Machine-learning estimates, not calculations

1. rutile-type IrO2(101) deposited on orthorhombic GeS(100): ML-r²SCAN+rVV10 (remark: this method failed a lab check: work of separation) work of separation 1.2 J/m²
2. α-Al(110) deposited on trigonal Ta2C(01-11): ML-r²SCAN+rVV10 work of separation 3.14 J/m²
3. Cmcm NbB(111) on P21/c Pb2O3(10-2): ML-r²SCAN+rVV10 (remark: this method failed a lab check: work of separation) work of separation 3.3 J/m²
4. hexagonal WC(10-10) deposited on tetragonal Ti2N(210): ML-r²SCAN+rVV10 work of separation 5.21 J/m²
5. D8m V5Si3(110) deposited on cubic ZrN(100): ML-r²SCAN+rVV10 work of separation 3.63 J/m²
6. cubic Y2O3(110) deposited on chalcopyrite CuBS2(101): ML-r²SCAN+rVV10 work of separation 1.23 J/m²
7. rhombohedral Bi(01-12) deposited on cubic PtSn2(110): ML-r²SCAN+rVV10 work of separation 0.93 J/m²
8. delafossite PtCoO2(01-12) deposited on tetragonal FePt(101): ML-r²SCAN+rVV10 work of separation 2.59 J/m²
9. R-3m PtCoO2(01-12) on P63/mmc LaSeF(10-10): ML-r²SCAN+rVV10 (remark: this method failed a lab check: work of separation) work of separation 0.65 J/m²
10. cubic LaRu2(111) deposited on L12 Ni3Si(111): ML-r²SCAN+rVV10 work of separation 2.86 J/m²
11. cubic YMg(110) deposited on cubic ZrIr3(111): ML-r²SCAN+rVV10 work of separation 3.51 J/m²
12. hexagonal NbSi2(10-10) deposited on orthorhombic Ru4Si3(001): ML-r²SCAN+rVV10 work of separation 4.5 J/m²
13. Ni(111)–SrO(110) interface: ML-r²SCAN+rVV10 (remark: this method failed a lab check: a work of adhesion's change between two substrates) work of separation 1.68 J/m²
14. cubic RuAl(111) deposited on orthorhombic IrSi(011): ML-r²SCAN+rVV10 work of separation 4.61 J/m²
15. tetragonal Nb3B2(100) deposited on orthorhombic BaPd(010): ML-r²SCAN+rVV10 work of separation 2.13 J/m²
16. P63/mmc Nb2GaC(10-10) on R-3c Ni3C(10-14): ML-r²SCAN+rVV10 work of separation 2.64 J/m²